Surrogate-model predictions

{"formula": "AlN", "case": "Si_Al–Se_N pair", "xc": "estimated DFT-HSE06", "binding energy of the complex for p-type limit, E_F = E_v (energy released on pairing) [eV]": -0.66}
{"formula": "cubic Y2O3", "sg": "#206", "case": "In_Y–C_O pair", "xc": "ML-predicted DFT-HSE06", "binding energy of the complex for C_O⁰ + In_Y⁰ ⇌ (C_O–In_Y)⁰ (energy released on pairing) [eV]": 0.93}
{"formula": "ZnO", "case": "Fe_i–Cu_Zn pair", "xc": "ML-DFT-HSE06", "remark": "shallow levels aren't counted", "E(2+/1+) - E_VBM [eV]": 1.07}
{"formula": "4H-SiC", "sg": "P63mc", "case": "W on Si's site next to interstitial O", "xc": "surrogate DFT-HSE06", "binding energy of the complex for neutral defects (energy released on pairing) [eV]": 1.25}
{"formula": "zinc-blende GaSb", "sg": "F-43m", "case": "interstitial Cr next to interstitial Sb", "xc": "surrogate DFT-HSE06", "remark": "shallow levels aren't counted", "E(1+/0) - E_VBM [eV]": 0.47}
{"formula": "polar orthorhombic HfO2", "sg": "#29", "case": "Be_i–Sr_Hf pair", "xc": "ML-estimated DFT-HSE06", "binding energy of the complex for Sr_Hf²⁻ + Be_i⁰ ⇌ (Sr_Hf–Be_i)²⁻ (energy released on pairing) [eV]": 0.42}
{"formula": "tetragonal SnO", "case": "Br hopping between interstitial positions, q = +1", "xc": "estimated DFT-r2SCAN", "migration barrier [eV]": 0.77}
{"formula": "tetragonal GeO2", "case": "K_i–Al_Ge pair", "xc": "ML-DFT-HSE06", "binding energy of the complex for Al_Ge⁰ + K_i¹⁺ ⇌ (Al_Ge–K_i)¹⁺ (energy released on pairing) [eV]": 0.34}
{"formula": "orthorhombic NiSi", "case": "V_Ni-mediated B_Ni diffusion", "xc": "ML-estimated DFT-r2SCAN", "migration barrier [eV]": 2.2}
{"formula": "low quartz (SiO2)", "case": "Li_i–Zn_Si pair", "xc": "ML-estimated DFT-HSE06", "binding energy of the complex for Zn_Si¹⁻ + Li_i¹⁺ ⇌ (Zn_Si–Li_i)⁰ (energy released on pairing) [eV]": 1.72}
{"formula": "HfZrO4", "sg": "#7", "case": "N_i–Y_Hf pair, alloy with ordered site occupancy", "xc": "ML-predicted DFT-HSE06", "binding energy of the complex for neutral defects (energy released on pairing) [eV]": 2.32}
{"formula": "beta-Ga2O3", "case": "Ni_i–N_i pair", "xc": "ML-DFT-HSE06", "binding energy of the complex for N_i⁰ + Ni_i¹⁺ ⇌ (N_i–Ni_i)¹⁺ (energy released on pairing) [eV]": 1.21}
{"formula": "GaN", "case": "Sr_Ga–C_Ga pair", "xc": "ML-DFT-HSE06", "remark": "shallow levels aren't counted", "E(1+/0) - E_VBM [eV]": 0.84}
{"formula": "monoclinic ZrO2", "case": "Co_i–Hf_Zr pair", "xc": "ML-estimated DFT-HSE06", "binding energy of the complex for n-type limit, E_F = E_c (energy released on pairing) [eV]": 0.11}
{"formula": "c-In2O3", "case": "Fe_i–Sn_In pair", "xc": "ML-predicted DFT-HSE06", "binding energy of the complex for n-type limit, E_F = E_c (energy released on pairing) [eV]": -0.02}
{"formula": "InGaZnO4", "sg": "P2/m", "case": "Al on Zn's site next to Sc on Zn's site, an ordered alloy", "xc": "ML-estimated DFT-HSE06", "binding energy of the complex for neutral defects (energy released on pairing) [eV]": -0.26}
{"formula": "GaP", "case": "Se_P–N_P pair", "xc": "ML-predicted DFT-HSE06", "binding energy of the complex for neutral defects (energy released on pairing) [eV]": 0.04}
{"formula": "orthorhombic Si2N2O", "case": "As hopping between interstitial positions, q = 0", "xc": "ML-predicted DFT-HSE06", "migration barrier [eV]": 0.78}
{"formula": "zinc-blende SiGe", "sg": "#216", "case": "C_i–Mg_Si pair, alloy with ordered site occupancy", "xc": "ML-estimated DFT-HSE06", "binding energy of the complex for neutral defects (energy released on pairing) [eV]": 1.28}
{"formula": "alpha-Al2O3", "case": "Sc_Al–Re_Al pair", "xc": "ML-estimated DFT-HSE06", "remark": "shallow levels aren't counted", "E(4+/3+) - E_VBM [eV]": 0.78}
{"formula": "Si", "case": "Li_i–S_Si pair", "xc": "estimated DFT-HSE06", "remark": "shallow levels aren't counted", "E(2+/1+) - E_VBM [eV]": 0.06}
{"formula": "AlAs", "case": "V_As-mediated N_As diffusion, q = +1", "xc": "estimated DFT-HSE06", "migration barrier [eV]": 2.69}
{"formula": "anatase TiO2", "case": "C_i–Hf_Ti pair", "xc": "ML-predicted DFT-HSE06", "binding energy of the complex for Hf_Ti⁰ + C_i⁰ ⇌ (Hf_Ti–C_i)⁰ (energy released on pairing) [eV]": 0.12}
{"formula": "diamond-cubic C", "case": "V_C-mediated O_C diffusion, q = -1", "xc": "ML-DFT-r2SCAN", "migration barrier [eV]": 5.58}